| compound | space group | case | theory | result |
|---|---|---|---|---|
| Zr2TiW3 | P63/mmc | (11-20) surface | ML-DFT (r2SCAN) | surface energy 2.63 J/m2 |
| Ba4SiGe3O12 | R-3 | - | ML-r²SCAN+U | predicted band gap 4.05 eV |